Estimates, from a fitted model

For each compound: ML-estimated band gap [electron-volts]; ML-estimated formation enthalpy per atom [eV/atom]; ML-estimated melting point [K]; ML-estimated volume per atom [Å³ per atom]
Al0.16AsIn0.84 0.74 -0.34 1200 26.9
Sr2CaAl2Se6 3.20 -1.75 1400 26.7
P21/c VBi(SO4)2 2.27 -1.65 950 13.05
Rb3K(MoO4)2 4.76 -2.22 1100 19.44
Ce2FeO4 1.93 -3.17 2100 13.95
Pbca Sr2Ga2Se5 2.50 -1.46 1300 26.8
Ba2.9Ca0.1AlO4Cl 5.22 -3.19 1900 18.93
Ag2Bi2Au2Se3Cl8 1.77 -0.59 620 26.0
Cu0.46Ag0.54InTe2 0.91 -0.31 1000 31.2
Na0.34ZnCu1.66SnS4 1.53 -0.65 1200 20.5
Cd1.92Pb0.08B2O5 3.77 -2.10 1400 11.55
KLaZn2I2O3 4.62 -2.14 1300 24.0
ZnSiSb2 1.18 -0.06 940 27.0
Ca2SnSe4 1.67 -1.42 1300 29.1
AgAlSiS4 3.63 -0.90 1200 21.4
BAg(SbSe3)2 1.38 -0.20 740 24.8